Surrogate-model predictions

formula & symmetry & system & functional & remark & result \\
\hline
wurtzite AlN & - & Li–Ge defect pair (Li_i–Ge_Al) & ML-predicted HSE06 hybrid DFT & - & binding energy (positive if they attract) (between neutral defects) 2.49 eV \\
4H-SiC & P6_3mc & C–Li defect pair (C_i–Li_Si) & surrogate HSE06 hybrid DFT & - & binding energy (positive if they attract) (Li_Si(0) + C_i(+2) → Li_Si–C_i(+2)) 4.03 eV \\
diamond cubic Si & Fd-3m & Ca on Si's site next to interstitial O & ML-estimated HSE06 hybrid DFT & - & binding energy (positive if they attract) (Ca_Si(+1) + O_i(0) → Ca_Si–O_i(+1)) 1.09 eV \\
cubic GaAs & - & Li–W defect pair (Li_i–W_Ga) & ML-estimated HSE06 hybrid DFT & - & binding energy (positive if they attract) (Fermi level at mid-gap) -0.14 eV \\
diamond (C) & - & F–S defect pair (F_i–S_C) & estimated HSE06 hybrid DFT & shallow levels aren't counted & transition level above valence band (+1/0) 3.38 eV \\
cubic Y2O3 & - & Sr–Ga defect pair (Sr_Y–Ga_Y) & estimated HSE06 hybrid DFT & shallow levels aren't counted & transition level above valence band (-1/-3) 5.34 eV \\
InP & F-43m & Au migration by the interstitial mechanism, zinc-blende, charge +1 & ML-HSE06 hybrid DFT & - & migration barrier 0.64 eV \\
rutile TiO2 & P42/mnm & Be on Ti's site next to Y on Ti's site & ML-estimated HSE06 hybrid DFT & - & binding energy (positive if they attract) (Be_Ti(-2) + Y_Ti(-1) → Be_Ti–Y_Ti(-3)) 0.11 eV \\